Neural-network predictions for materials that may not exist:

A neutral S vacancy in FeAl7(BAs4S16)(AsS4)5 (C2) (S-rich) was studied in ML-r2SCAN+U, where its energy of formation equals 0.65 eV.